| crystal | space group | system | functional | result |
|---|---|---|---|---|
| BaRh₄Zn₄ | P4₂/n | (110) face | ML-r²SCAN | E_vac − EF 2.58 eV |
| MoAl₅ contact to AlSb(110) | - | - | ML-r²SCAN | interfacial energy per unit area (γ_int) 1.26 J m⁻² |